Q: What does ML-DFT (r2SCAN) give for a (101̄1)-oriented surface of trigonal Ti₅V₇ intermetallic (#164)?
A: The mean of the two principal surface stresses (tension positive) is 1.30 N/m.